Rough figures, taken from calculations and perturbed at random.

System: interstitial Cl at the GaP/Si(001) interface (1.69×10¹⁴ per cm²); functional: approximate HSE06; segregation energy relative to bulk silicon: about -0.04 eV.
In the case of tetragonal MoSi2(001) on top of hexagonal AlN(10-10) (remark: this method failed a lab check: a barrier's change between two metals on one substrate), the hole injection barrier from approximate r²SCAN+rVV10 with HSE06 band edges is 3.26 eV.
Note that the approximate r2SCAN lowest total energy found for defects 4.57 Å apart minus that of the nearest pair in the +1 charge state for the V_O-Ga_Ti associate in rutile titanium(IV) oxide (remark: sensitive to the host's soft mode) is about 0.1 eV.
Note on Bi substituting for Ge or Si at the Si0.75Ge0.25/Si(001) heterointerface (0.84×10¹⁴ per cm²) (remark: the alloy is an ordered stand-in): interface segregation energy with respect to a bulk-like site in Si0.75Ge0.25 with approximate r2SCAN is about 0.1 eV.
